hexagonal IrZr6Ge2 [P-62m] was studied in ML-r2SCAN, where its formation energy equals -0.7 eV/atom.
cubic NiRbF3 [Pm-3m] was studied in ML-HSE06, where its formation energy equals -2.6 eV/atom.
Within ML-r²SCAN+rVV10, Sr4AsPCl2 [P2/m] is found to have a formation energy of -2.0 eV/atom.
monoclinic BaTeSe [Cc] was studied in ML-r²SCAN+rVV10, where its formation energy equals -1.5 eV/atom.
Within ML-r²SCAN+U, triclinic ordered ZnGe0.0625Si0.9375O3 [P1] is found to have a formation energy of -2.5 eV/atom.
TiMnTeO6 [P-31c] was studied in ML-r²SCAN+U, where its formation energy equals -2.1 eV/atom.
Within ML-r2SCAN, hexagonal SnRh2Sr [P6_3/mmc] is found to have a formation energy of -0.5 eV/atom.
Within ML-r2SCAN, monoclinic Rh2AgZn2Al3Ca4 [P2_1/m] is found to have a formation energy of -0.5 eV/atom.
orthorhombic SnSmO2N [Pmn2_1] was studied in ML-r2SCAN, where its formation energy equals -2.1 eV/atom.
Within ML-r²SCAN+rVV10, rhombohedral Zr3SbS8 [R-3m] is found to have a formation energy of -1.4 eV/atom.
Within ML-PBEsol, Ti2TaO2N [Amm2] is found to have a formation energy of -2.2 eV/atom.
Mg20Ni4Ag7Ge [P63mc] was studied in ML-r2SCAN, where its formation energy equals -0.1 eV/atom.
CaY2Se2Te2 [P2/m] was studied in ML-r²SCAN+rVV10, where its formation energy equals -2.0 eV/atom.
rhombohedral NaSn2As3O12 [R-3c] was studied in ML-r2SCAN, where its formation energy equals -1.6 eV/atom.
monoclinic AgGeSbH3Br3 [Cc] was studied in ML-HSE06, where its formation energy equals -0.3 eV/atom.
monoclinic CeKI4 [C2/m] was studied in ML-r²SCAN+rVV10, where its formation energy equals -1.7 eV/atom.